ML estimates for real and hypothetical materials (not calculations)

| Compound | Space group | Theory | Valence spin splitting coefficient α [eV Å] |
|---|---|---|---|
| LiSeH | P2₁/m, monoclinic | ML-r2SCAN with spin–orbit coupling | 0.000 |